Machine-learning estimates, not calculations

| Formula | Theory | Remark | Ideal work of separation [J/m²] |
|---|---|---|---|
| cubic PbSe(100) covered by AlB2-type YbSi2(11-20) | surrogate r²SCAN+rVV10 | this method failed a lab check: work of separation | 0.8 |
| cubic RbF(100) covered by cubic YIr2(100) | surrogate r²SCAN+rVV10 | this method failed a lab check: work of separation | 0.8 |
| tetragonal TiAl3(101) covered by tetragonal WSi2(110) | surrogate r²SCAN+rVV10 | - | 3.7 |
| hexagonal CaAgAs(0001) covered by A15 Nb3Au(111) | surrogate r²SCAN+rVV10 | this method failed a lab check: work of separation | 1.6 |